Estimated by a model fitted to DFT

* monoclinic HfO2 in P21/c, Si on Hf's site next to interstitial vanadium (V, which isn't a vacancy): surrogate hybrid DFT (HSE06) association energy for (Si_Hf-vanadium_i)• formed from Si_Hf× + vanadium_i• (positive means attraction) 1.36 eV
* wurtzite AlN in P63mc, Sn on Al's site next to Zr on Al's site: ML-HSE06 binding energy (positive if they attract) (Sn_Al(-1) + Zr_Al(+1) → Sn_Al–Zr_Al(0)) 1.19 eV
* wurtzite GaN in P63mc, substitutional Hf on the Ga sublattice next to Mn replacing a Ga atom: ML-HSE06 binding energy, neutral complex from neutral partners 2.22 eV
* 4H-SiC in P63mc, Mn_i-O_i complex: ML-HSE06 energy lowering upon pairing, Mn_i(+1) + O_i(-2) → Mn_i–O_i(-1) 1.98 eV
* bixbyite In2O3, 1NN complex of the W_In substitutional defect with substitutional Hf on the In site: surrogate HSE06 pair binding energy for a Fermi level at the conduction band's bottom -0.53 eV
* theta-Al2O3 in C2/m, Li at an interstitial site next to Hf substituting for Al: estimated HSE06 binding energy (positive if they attract) (Hf_Al(+1) + Li_i(+1) → Hf_Al–Li_i(+2)) -0.46 eV
* HfZrO4 in Pc, Se on O's site next to Ta on Zr's site, an ordered alloy: ML-HSE06 Fermi-level-dependent binding energy at the conduction band's bottom 0.76 eV
* zircon-type HfSiO4, Ge on the Hf site paired with an extra, interstitial Cu atom: surrogate HSE06 binding energy (positive if they attract) (Ge_Hf(0) + Cu_i(+1) → Ge_Hf–Cu_i(+1)) 0.65 eV
* α-quartz SiO2, 1NN complex of a vacancy on the Si sublattice with interstitial H: ML-predicted HSE06 binding energy of the neutral pair 4.84 eV
* monoclinic ZrO2, substitutional Te on the O site immediately neighbouring a vacancy on the O sublattice: ML-predicted HSE06 energy lowering upon pairing, Te_O(+6) + v_O(+2) → Te_O–v_O(+8) -1.09 eV
* monoclinic Ga2O3, Be on Ga's site next to Mn on Ga's site: ML-predicted HSE06 binding energy (positive if they attract) (Be_Ga(-1) + Mn_Ga(-1) → Be_Ga–Mn_Ga(-2)) -0.38 eV
* diamond cubic Si in Fd-3m, C_i-Fe_i complex: surrogate HSE06 binding energy (positive if they attract) (Fermi level at mid-gap) 1.34 eV
* germanium, nickel atom at an interstitial site beside an extra, interstitial sodium atom: estimated HSE06 binding energy associated with Na_i(+1) + Ni_i(0) → Na_i–Ni_i(+1) 0.09 eV
* zinc-blende GaAs, F_As-Zn_Ga complex: ML-HSE06 binding energy of the complex formed via F_As(+2) + Zn_Ga(-1) → F_As–Zn_Ga(+1) 1.11 eV
* Si2N2O in Cmc21, nearest-neighbour pair of one K atom in place of a host Si atom and a vacant O site: ML-estimated HSE06 pair binding energy at total charge +2 3.85 eV
* 2H-WSe2, Ti_W-V_Se complex: ML-estimated HSE06 binding energy (positive if they attract) (between neutral defects) 0.38 eV
* hexagonal La2O3, Sn on La's site next to a vacancy of La: surrogate HSE06 reaction energy gain for Sn_La(-1) + v_La(-3) → Sn_La–v_La(-4) -0.05 eV
* litharge-type SnO, Mg in place of one Sn atom beside Ga at a Sn site: estimated HSE06 binding energy associated with Ga_Sn(+1) + Mg_Sn(0) → Ga_Sn–Mg_Sn(+1) 0.08 eV
* 2H-WS2 in P63/mmc, magnesium replacing a tungsten atom paired with nitrogen substituting for sulfur: surrogate HSE06 binding energy (positive if they attract) (Mg_W(0) + N_S(-1) → Mg_W–N_S(-1)) 0.58 eV
* zinc-blende SiGe in F-43m, P-on-Si substitution adjacent to one Fe atom in an interstitial position, an ordered alloy: ML-estimated HSE06 complex binding energy for total charge +2 -0.32 eV
* tetragonal SrTiO3 in I4/mcm, S in place of one O atom next to W on the Sr site: ML-HSE06 pair binding energy at total charge +6 0.27 eV